Task: estimate the ML-HSE06 hybrid DFT result for NdPt3 in No. 194 (remark: 4f levels left out).
Answer: estimated electronic band gap 0.00 eV

Q: What does ML-r2SCAN meta-GGA give for ordered MgTe0.25S0.75 in No. 31?
A: The mh is 1.71 m₀.

Task: estimate the ML-HSE06 hybrid DFT result for As replacing Si (As_Si) in CdCu2Se3SiTe in No. 8 (remark: further charges may be stable).
Answer: acceptor level (0/-1) above Ev 1.18 eV

Q: What does ML-r2SCAN+U give for AsCsMgO4 in No. 33?
A: The heat of formation is -2.22 eV per atom.